| Crystal | Space group | System | Theory | Remark | Result |
|---|---|---|---|---|---|
| glassy Ge45Se43Te12 | - | - | ML-r²SCAN | a learned potential made the glass | static dielectric constant ε0 19.9 |
| WNi2Ru | P321 | - | ML-r²SCAN | - | heat of formation -0.02 eV/atom |
| KPb2I5 | P312 | - | ML-r²SCAN+rVV10 | - | hole effective mass mh* 1.34 m_e |
| Sr2AuIn3 | Cm | (310) surface | ML-r²SCAN+rVV10 | - | work function Φ 3.37 eV |